ML estimates for materials that may not exist (not calculations)

Within ML-HSE06 with spin–orbit coupling, the AlAs/In0.25Al0.5625Ga0.1875As heterojunction grown on GaAs(001) (remark: this method failed a lab check) is found to have a CBO (In0.25Al0.5625Ga0.1875As relative to AlAs) of 0.16 eV.

Within ML-HSE06 with spin–orbit coupling, the AlSb/InSb0.25As0.75 heterojunction grown on GaAs(001) (remark: this method failed a lab check) is found to have a CBO (InAs0.75Sb0.25 relative to AlSb) of -0.51 eV.

Within ML-HSE06 with spin–orbit coupling, the Ga0.6875In0.3125As/Ga0.5In0.5P heterojunction grown on InP(001) (remark: this method failed a lab check) is found to have a CBO (In0.5Ga0.5P relative to In0.3125Ga0.6875As) of 0.48 eV.

Within ML-HSE06 with spin–orbit coupling, the Ga0.6875In0.3125As/Al0.875Ga0.125As0.75P0.25 heterojunction grown on In0.9375Ga0.0625P(110) (remark: this method failed a lab check) is found to have a CBO (Al0.875Ga0.125As0.75P0.25 relative to In0.3125Ga0.6875As) of 0.62 eV.